MnFe2Mg (space group P4/mmm, No. 123) by ML-DFT (r2SCAN) -> reflectance (dip in reflectance) 51.6 %